Machine-learning estimates, not calculations

cubic Mo3Ge(100)/cubic Ni3Ge(110) interface by ML-predicted r2SCAN+rVV10 → work of separation 5.1 J/m2
cubic V3Sn(100)/cubic ZrN(100) interface by ML-predicted r2SCAN+rVV10 → work of separation 3 J/m2
P-6m2 LiPd(10-10) on I4/mcm W2B(211) by ML-predicted r2SCAN+rVV10 → work of separation 3.9 J/m2
Pm-3m YPt3(100) on Pnma CaSnO3(010) by ML-predicted r2SCAN+rVV10 (remark: this method failed a lab check: work of separation) → work of separation 3.6 J/m2
cubic C(111)/triclinic Ca2V2O7(001) interface by ML-predicted r2SCAN+rVV10 → work of separation 1.8 J/m2
cubic Laves phase PrMg2(111)/orthorhombic Mo2C(101) interface by ML-predicted r2SCAN+rVV10 → work of separation 3.4 J/m2
Fd-3m ZrMo2(111) on Fm-3m YB12(111) by ML-predicted r2SCAN+rVV10 → work of separation 7.6 J/m2
trigonal TiSe2(0001)/body-centered cubic Nb(111) interface by ML-predicted r2SCAN+rVV10 → work of separation 2.3 J/m2
P6/mmm LaZn5(10-10) on Pm-3m NdCd(100) by ML-predicted r2SCAN+rVV10 → work of separation 2.5 J/m2
β-Co(100)/quartz-type AlAsO4(01-12) interface by ML-predicted r2SCAN+rVV10 (remark: this method failed a lab check: work of separation) → work of separation 1.7 J/m2
Pt3Sn(111) on GeO2(0001) (quartz structure) by ML-predicted r2SCAN+rVV10 (remark: this method failed a lab check: a work of adhesion's change between two substrates) → work of separation 0.5 J/m2
hexagonal ZrB2(10-11)/β-Co(110) interface by ML-predicted r2SCAN+rVV10 → work of separation 3.5 J/m2
Ta-terminated tungsten carbide-structured TaN(10−11)/K(110) interface by ML-predicted r2SCAN+rVV10 (remark: this method has passed no lab check, and failed one on pairs that react) → work of separation 1 J/m2
hexagonal Sr(10-11)/orthorhombic ScSi(010) interface by ML-predicted r2SCAN+rVV10 → work of separation 1.2 J/m2
TiAl3-type NbGa3(001)/mullite-type Bi2Al4O9(010) interface by ML-predicted r2SCAN+rVV10 (remark: this method failed a lab check: work of separation) → work of separation 0.5 J/m2
cubic TbHg(111)/P-Ti3AlC(111) interface by ML-predicted r2SCAN+rVV10 → work of separation 3 J/m2
tetragonal NbTe4(110)/trigonal SiTe2(10-10) interface by ML-predicted r2SCAN+rVV10 → work of separation 0.2 J/m2
matlockite-type BaHCl(001)/tetragonal BaS3(001) interface by ML-predicted r2SCAN+rVV10 → work of separation 0.2 J/m2
Fm-3m Au(100) on C2/m As2Te3(100) by ML-predicted r2SCAN+rVV10 (remark: this method failed a lab check: work of separation) → work of separation 0.7 J/m2
I41/a SrMoO4(101) on Fm-3m RbF(100) by ML-predicted r2SCAN+rVV10 → work of separation 0.5 J/m2
Si-terminated Mo5Si3(110)/Mg(0001) interface by ML-predicted r2SCAN+rVV10 (remark: this method has passed no lab check, and failed one on pairs that react) → work of separation 1.8 J/m2
P6/mmm ScB2(11-20) on F-43m AlAs(110) by ML-predicted r2SCAN+rVV10 (remark: this method failed a lab check: work of separation) → work of separation 1.9 J/m2
ζ-Fe2N-type W2C(111)/β-BaCu4S3(021) interface by ML-predicted r2SCAN+rVV10 (remark: this method failed a lab check: work of separation) → work of separation 2.6 J/m2
Fm-3m TbAs(100) on Fm-3m LiBr(100) by ML-predicted r2SCAN+rVV10 (remark: this method failed a lab check: work of separation) → work of separation 0.4 J/m2